Estimates only: a machine-learned model predicted what each named method would give, and no value below is a calculation or measurement. Some random noise has been added.

In the case of the Au(111)/CuAl2-structured Ta2Si(112) boundary decorated with 9.1e14 atoms/cm² of C (remark: not checked against measurements), the relaxed work of adhesion from ML-predicted r2SCAN meta-GGA is 1.19 J m⁻².
The predicted total complex binding energy (summed formation energies of the neutral constituents minus that of the neutral cluster) for a single P3GaV defect in silicon, using ML-predicted HSE06 hybrid DFT, is about 6.67 eV.
For the binding energy (positive if they attract) (between neutral defects) of the B-Au pair (B_Ge–Au_Ge) in α-germanium, ML-predicted HSE06 hybrid DFT yields 0.37 eV.
At the ML-predicted HSE06 hybrid DFT level, the binding energy (positive if they attract) (between neutral defects) for a Li substitutional paired with Ag at an interstitial site in diamond cubic Si is about 3.8 eV.
